Estimates from a network trained on simulations for materials that may not exist (not calculations).

We ran ML-r2SCAN+rVV10 with HSE06 band edges on Fm-3m CaF2(111) on Fd-3m MgAl2O4(111) and found that its valence offset (film less substrate) is -3.28 eV.
We ran ML-r2SCAN+rVV10 with HSE06 band edges on P4/nmm LaOF(001) on Pm-3m SrZrO3(100), fit 4 and found that its valence offset (film less substrate) is 0.29 eV.
We ran ML-r2SCAN+rVV10 with HSE06 band edges on P4/nmm BaHBr(101) on Fd-3m Si(100), fit 2 and found that its valence offset (film less substrate) is -2.23 eV.
When GeSe(001)/MgF2(100) is calculated with ML-r2SCAN+rVV10 with HSE06 band edges, the valence offset (film less substrate) is 6.31 eV.
When Cu2CdGeSe4(001)/Ca3Ti2O7(100) is calculated with ML-r2SCAN+rVV10 with HSE06 band edges, the valence offset (film less substrate) is 1.64 eV.
When HfS3(001)/rhombohedral BaTiO3(11-20) is calculated with ML-r2SCAN+rVV10 with HSE06 band edges, the valence offset (film less substrate) is 0.30 eV.
We ran ML-r2SCAN+rVV10 with HSE06 band edges on Ar(111)/Pb2O3(10-2) and found that its valence offset (film less substrate) is -4.83 eV.
We ran ML-r2SCAN+rVV10 with HSE06 band edges on RbLaS2(0001)/WS2(0001) and found that its valence offset (film less substrate) is 0.85 eV.
When Rb2PtC2(10-10)/LiCl(100) is calculated with ML-r2SCAN+rVV10 with HSE06 band edges, the valence offset (film less substrate) is 5.75 eV.
When Pm-3m RbCaF3(110) on P63/mmc SmSeF(10-12), fit 2 is calculated with ML-r2SCAN+rVV10 with HSE06 band edges (remark: 4f levels left out), the valence offset (film less substrate) is -4.59 eV.
We ran ML-r2SCAN+rVV10 with HSE06 band edges on YVO4(100)/La2Sn2O7(100) and found that its valence offset (film less substrate) is -0.84 eV.
When GeS(001)/hexagonal ZnS(10-10) [4H polytype] is calculated with ML-r2SCAN+rVV10 with HSE06 band edges, the valence offset (film less substrate) is 1.10 eV.
When I-42d AgAlSe2(110) on Fd-3m MgAl2O4(111) is calculated with ML-r2SCAN+rVV10 with HSE06 band edges, the valence offset (film less substrate) is 2.06 eV.
We ran ML-r2SCAN+rVV10 with HSE06 band edges on P63/mmc CaIn2P2(0001) on P63mc ZnO(10-10) and found that its valence offset (film less substrate) is 2.39 eV.
We ran ML-r2SCAN+rVV10 with HSE06 band edges on P42/nmc ZrO2(100) on F-43m AlSb(110) and found that its valence offset (film less substrate) is -4.25 eV.
When InSe(0001) [P6_3/mmc]/Mg3Sb2(0001) is calculated with ML-r2SCAN+rVV10 with HSE06 band edges, the valence offset (film less substrate) is -1.59 eV.
When PaOBr3(001)/Nd2S3(101), fit 2 is calculated with ML-r2SCAN+rVV10 with HSE06 band edges (remark: 4f levels left out), the valence offset (film less substrate) is -1.85 eV.
When CdCN2(01-12)/ZnSiAs2(110) is calculated with ML-r2SCAN+rVV10 with HSE06 band edges, the valence offset (film less substrate) is -1.51 eV.
We ran ML-r2SCAN+rVV10 with HSE06 band edges on MgO(100)/ilmenite-type CaSnO3(01-12) and found that its valence offset (film less substrate) is 0.49 eV.
We ran ML-r2SCAN+rVV10 with HSE06 band edges on V2O5(001)/SrCl2(111) and found that its valence offset (film less substrate) is -1.70 eV.
We ran ML-r2SCAN+rVV10 with HSE06 band edges on Fm-3m SrF2(110) on I4/mmm Sr2ZnN2(001) and found that its valence offset (film less substrate) is -6.22 eV.
We ran ML-r2SCAN+rVV10 with HSE06 band edges on SiGe(110)/CuGaS2(110) and found that its valence offset (film less substrate) is 1.14 eV.
We ran ML-r2SCAN+rVV10 with HSE06 band edges on ZnTe(100)/Tm2O2S(0001) (remark: 4f levels left out) and found that its valence offset (film less substrate) is 1.68 eV.
When P(010)/PbSe(100) is calculated with ML-r2SCAN+rVV10 with HSE06 band edges, the valence offset (film less substrate) is 0.04 eV.